"GaMgDyTe4","ML-estimated forbidden gap","1.8 electronvolts"
"Cd0.11Sr0.89O","ML-estimated forbidden gap","4.8 electronvolts"
"CaZn1.44Cd0.56Sb2","ML-estimated forbidden gap","0.20 electronvolts"
"Ca2Mn0.98N0.02Ge2O7","ML-estimated forbidden gap","3.1 electronvolts"
"GeO1.2S0.8","ML-estimated forbidden gap","4.1 electronvolts"
"Ga0.99Cd0.01Sb0.98Te0.02","ML-estimated forbidden gap","0.66 electronvolts"
"P-1 PbEuO5P","ML-estimated forbidden gap","2.6 electronvolts"
"K3Zn2Cl7","ML-estimated forbidden gap","5.6 electronvolts"